Machine-learning estimates, not calculations

At the ML-r2SCAN+rVV10 level, Fm-3m TiN(100) on Pnma SrH2(100) (remark: this method failed a lab check: work of separation) shows a work of interfacial separation of 1 J m-2.

According to ML-r2SCAN+rVV10, a film of ThRh3(111) (Pm-3m) on CaSe(100) (Fm-3m) (remark: this method failed a lab check: work of separation) has a work of interfacial separation of 1.3 J m-2.

According to ML-r2SCAN+rVV10, P63/mmc Cd(0001) on Pnma PbBr2(100) (remark: this method failed a lab check: work of separation) has a work of interfacial separation of 0.2 J m-2.

At the ML-r2SCAN+rVV10 level, a film of Ta2B(101) (I4/mcm) on ThN(100) (Fm-3m) shows a work of interfacial separation of 3.3 J m-2.

At the ML-r2SCAN+rVV10 level, a film of PrCd(100) (Pm-3m) on SrAgP(10-10) (P63/mmc) (remark: this method failed a lab check: work of separation) shows a work of interfacial separation of 1.5 J m-2.

According to ML-r2SCAN+rVV10, a film of Ba3SnO(110) (Pm-3m) on LaN(100) (Fm-3m) (remark: this method failed a lab check: work of separation) has a work of interfacial separation of 0.5 J m-2.

According to ML-r2SCAN+rVV10, P6/mmm MgB2(10-11) on I-42d CuInTe2(001) (remark: this method failed a lab check: work of separation) has a work of interfacial separation of 1.3 J m-2.

At the ML-r2SCAN+rVV10 level, a film of Sb2Te(0001) (P-3m1) on TaSb2(20-1) (C2/m) shows a work of interfacial separation of 0.5 J m-2.

At the ML-r2SCAN+rVV10 level, a film of LaMg2(111) (Fd-3m) on LaPd3(110) (Pm-3m) shows a work of interfacial separation of 3 J m-2.

At the ML-r2SCAN+rVV10 level, a film of HoTl(110) (Pm-3m) on Ge(100) (Fd-3m) (remark: this method failed a lab check: work of separation) shows a work of interfacial separation of 1.9 J m-2.

At the ML-r2SCAN+rVV10 level, a film of YZn(111) (Pm-3m) on Ni3P(101) (I-4) shows a work of interfacial separation of 3.6 J m-2.

At the ML-r2SCAN+rVV10 level, I41/amd Mo2N(101) on F-43m CdSe(100) (remark: this method failed a lab check: work of separation) shows a work of interfacial separation of 2.1 J m-2.

At the ML-r2SCAN+rVV10 level, a film of ZrB2(10-11) (P6/mmm) on Pt3Si(10-1) (C2/m) shows a work of interfacial separation of 3.6 J m-2.

At the ML-r2SCAN+rVV10 level, a film of NdSb(100) (Fm-3m) on Te(10-10) (P3121) (remark: this method failed a lab check: work of separation) shows a work of interfacial separation of 0.8 J m-2.

According to ML-r2SCAN+rVV10, a film of As2Te3(100) (C2/m) on NiSi3P4(100) (I-42m) has a work of interfacial separation of 0.5 J m-2.

At the ML-r2SCAN+rVV10 level, Pnma NiSi(001) on P63/mmc Mg(0001) shows a work of interfacial separation of 2.1 J m-2.

According to ML-r2SCAN+rVV10, a film of RuO2(100) (P42/mnm) on NaInS2(10-14) (R-3m) (remark: this method failed a lab check: work of separation) has a work of interfacial separation of 0.5 J m-2.

According to ML-r2SCAN+rVV10, Pnnm Pd2B(101) on P4mm PbTiO3(210) (remark: this method failed a lab check: work of separation) has a work of interfacial separation of 1.2 J m-2.

According to ML-r2SCAN+rVV10, a film of Rh(111) (Fm-3m) on SrGd2O4(100) (Pnma) (remark: this method failed a lab check: work of separation) has a work of interfacial separation of 1 J m-2.

According to ML-r2SCAN+rVV10, a film of Ti3InN(100) (Pm-3m) on CoCr2O4(100) (Fd-3m) (remark: this method failed a lab check: work of separation) has a work of interfacial separation of 4.4 J m-2.

According to ML-r2SCAN+rVV10, a film of Ti2GaN(0001) (P63/mmc) on LaCuO3(01-12) (R-3c) has a work of interfacial separation of 8.5 J m-2.

According to ML-r2SCAN+rVV10, a film of MoSi2(001) (I4/mmm) on Nb2AlC(0001) (P63/mmc) has a work of interfacial separation of 4.9 J m-2.

At the ML-r2SCAN+rVV10 level, a film of HfRu(110) (Pm-3m) on Ir2Si(100) (Pnma) shows a work of interfacial separation of 4.6 J m-2.

At the ML-r2SCAN+rVV10 level, Cmcm LaRh(010) on Fm-3m NaI(100) (remark: this method failed a lab check: work of separation) shows a work of interfacial separation of 0.4 J m-2.

According to ML-r2SCAN+rVV10, a film of ZrB2(0001) (P6/mmm) on CuCl(100) (F-43m) (remark: this method failed a lab check: work of separation) has a work of interfacial separation of 2.9 J m-2.

According to ML-r2SCAN+rVV10, a film of CaZn2As2(10-11) (P-3m1) on CaMg2Sb2(0001) (P-3m1) has a work of interfacial separation of 0.8 J m-2.

At the ML-r2SCAN+rVV10 level, a film of PdHg(110) (P4/mmm) on SrCuAs(0001) (P63/mmc) (remark: this method failed a lab check: work of separation) shows a work of interfacial separation of 1.1 J m-2.

At the ML-r2SCAN+rVV10 level, Fd-3m ZrW2(100) on Fm-3m LaN(100) (remark: this method failed a lab check: work of separation) shows a work of interfacial separation of 2.8 J m-2.

According to ML-r2SCAN+rVV10, a film of MoC(11-20) (P-6m2) on K(111) (Im-3m) has a work of interfacial separation of 1.1 J m-2.

At the ML-r2SCAN+rVV10 level, a film of ScTe(10-10) (P63/mmc) on PtSn(10-11) (P63/mmc) shows a work of interfacial separation of 1.4 J m-2.

According to ML-r2SCAN+rVV10, a film of HfSi2(010) (Cmcm) on TmTl(100) (Pm-3m) has a work of interfacial separation of 3.7 J m-2.

According to ML-r2SCAN+rVV10, P6/mmm LaGa2(0001) on P63/mmc NiSb(10-11) has a work of interfacial separation of 2.7 J m-2.